Estimated by a model fitted to DFT

Calculations on As on C's site next to vanadium (V, which isn't a vacancy) on Si's site in 3C-SiC (space group F-43m) with estimated hybrid DFT (HSE06) (remark: shallow levels aren't counted) yield a (+/0) charge transition level below the CBM of 0.8 eV.
With ML-predicted hybrid DFT (HSE06), we obtain for Al on Hf's site next to interstitial O in HfO2 (space group Pca21) a pair binding energy (neutral pair from neutral constituents, energy released on pairing) of 1.07 eV.